(010)-oriented Sc₃PS₂ surface in #71 by ML-r2SCAN meta-GGA => workfunction 2.91 eV
GaIn₂Si₂As₃ in #186 by ML-r²SCAN+rVV10 => predicted energy gap 0.55 eV
NbB/AlN(000-1) by ML-r2SCAN meta-GGA => γ_int 3.12 J/m2
Sr₂FeSO₆ in #14, strontium vacancy (V_Sr) diffusion, ion charge: 2, path: the easiest by ML-HSE06 on a learned potential's paths => migration barrier 2.27 eV
Sc₃Bi₂Sb in #71 by ML-r²SCAN+rVV10 => predicted energy gap 0.00 eV
Li₄CaGa₂ in #136 by ML-r2SCAN meta-GGA => formation enthalpy -0.26 eV/atom
interface between Hf₃Rh and amorphous HfSiO₄ by ML-r2SCAN meta-GGA (remark: a learned potential made the glass; this method failed a lab check) => effective work function of the metal on the dielectric 3.91 eV
ordered Al₁.₅Ga₁.₅PS₃ in #47, temperature: 300 by ML-r²SCAN+rVV10 => directionally averaged lattice thermal conductivity κ_l at 300 K for a monoisotopic composition (Peierls–Boltzmann equation, r2SCAN) 13.7 W m⁻¹ K⁻¹
SrNdCuSe₃ in #63 by ML-r²SCAN+rVV10 => bulk modulus 50.2 GPa
(001)-oriented TiTa₃Ni₁₂ surface in #123 by ML-r2SCAN meta-GGA => surface energy per unit area 2.41 J/m2
film of ScPO₄(100) (I4₁/amd) on Si(110) (Fd-3m) by ML-r²SCAN+rVV10 (remark: this method failed a lab check) => interfacial work of separation 0.96 J/m2
ZrRuSi/AlN(0001) by ML-r²SCAN with HSE06 band edges (remark: this method failed a lab check) => Schottky barrier Φ_n 2.68 eV
Mg8ZrS9Cl in I-43m, (100) surface by ML-r2SCAN meta-GGA => workfunction 3.25 eV
ordered Hg₀.₂₅Mg₀.₇₅Te in #121 by ML-r²SCAN+rVV10 => modulus of elasticity in shear 13.3 GPa
MgZn₂ in #194 by ML-GGA-PBEsol => bulk modulus 76 GPa
Zn₃Fe₂GeS₈ in #7 by ML-r2SCAN meta-GGA => conduction-band effective mass 8.9 m_e